Estimates for ideal, clean interfaces

| crystal | functional | remark | work of separation [J/m²] |
|---|---|---|---|
| ScPt3(100) [Pm-3m] deposited on TaN(11-20) [P-62m] | estimated r²SCAN+rVV10 | - | 2.9 |
| TaN(10-10) [P-62m] deposited on Mo(110) [Im-3m] | estimated r²SCAN+rVV10 | - | 4.7 |
| P63/mmc Cr2AlC(0001) on Cmc21 Al4CO4(110) | estimated r²SCAN+rVV10 | this method failed a lab check: work of separation | 1.2 |
| Hf(0001) [P63/mmc] deposited on CdSiAs2(110) [I-42d] | estimated r²SCAN+rVV10 | this method failed a lab check: work of separation | 2.7 |
| Fm-3m NiSi2(111) on P63/mcm Hf5Si3(0001) | estimated r²SCAN+rVV10 | - | 3.3 |
| Sr(10-11) [P63/mmc] deposited on LaAsTe(001) [Pnma] | estimated r²SCAN+rVV10 | this method failed a lab check: work of separation | 1.4 |
| Sr2Ru3O10(10-1) [C2/m] deposited on Sr4As2O(001) [I4/mmm] | estimated r²SCAN+rVV10 | this method failed a lab check: work of separation | 1.7 |
| P6/mmm TiB2(10-11) on Pnma SnS(100) | estimated r²SCAN+rVV10 | this method failed a lab check: work of separation | 1.3 |
| I-4 ZnGa2Te4(001) on P63/mmc InGaO3(11-20) | estimated r²SCAN+rVV10 | - | 1.3 |
| Al3Sc(111) on Li2O(110) (antifluorite structure) | estimated r²SCAN+rVV10 | this method failed a lab check: a work of adhesion's change between two substrates | 1.3 |
| ScRh3(111) [Pm-3m] deposited on MgO2H2(0001) [P-3m1] | estimated r²SCAN+rVV10 | this method failed a lab check: work of separation | 0.9 |
| ZrAl3(001) [I4/mmm] deposited on Ni3P(110) [I-4] | estimated r²SCAN+rVV10 | - | 3.1 |